These calculated values have been blurred a little, so none is exact

We ran approximate HSE06 on the nearest-neighbour pair of an extra H atom between lattice sites and a vacancy on the Ga sublattice in crystalline InGaZnO4, with Ga and Zn ordered in rows (remark: v_Ga can rearrange into a lower defect) and found that its energy released by the reaction v_Ga(-3) + H_i(+1) → v_Ga–H_i(-2) is 3.09 eV.
We ran approximate HSE06 on C on Al's site next to La on Al's site in α-Al2O3 (R-3c) (remark: C_Al–La_Al(-3) has rearranged away from the named sites; the host may rearrange around C_Al(-3)) and found that its fixed-charge binding energy (q = -3) is 0.7 eV.